Surrogate-model predictions for known or invented materials (not calculations).

When amorphous Al0.57Si0.37Ta0.06O1.593N0.102 is calculated with an ML model of a learned potential, the density is 3.02 g/cm³.

When amorphous Si0.65Y0.32Al0.03O1.195N0.42 is calculated with an ML model of a learned potential, the density is 3.52 g/cm³.

When amorphous (SiO2)0.964(Ta2O5)0.036 is calculated with an ML model of a learned potential, the density is 2.53 g/cm³.

When amorphous Si51Ta33Sc16 oxide is calculated with an ML model of a learned potential, the density is 4.12 g/cm³.

We ran an ML model of a learned potential on amorphous Ge28Se31S41 and found that its density is 3.01 g/cm³.

We ran an ML model of a learned potential on amorphous (SiO2)0.701(Sc2O3)0.195(Y2O3)0.104 and found that its density is 3.17 g/cm³.

We ran an ML model of a learned potential on amorphous Al0.49Si0.47Sc0.04O1.372N0.242 and found that its density is 2.71 g/cm³.

When amorphous Ga52Si8Te16Se24 is calculated with an ML model of a learned potential, the density is 4.73 g/cm³.

When amorphous Ga23Sb5Te49Se23 is calculated with an ML model of a learned potential, the density is 5.25 g/cm³.

We ran an ML model of a learned potential on amorphous Ga22Sb13S65 and found that its density is 3.45 g/cm³.

When amorphous Ge19Sb19S62 is calculated with an ML model of a learned potential, the density is 3.26 g/cm³.

When amorphous (Ga2O3)0.55(Al2O3)0.45 is calculated with an ML model of a learned potential, the density is 3.74 g/cm³.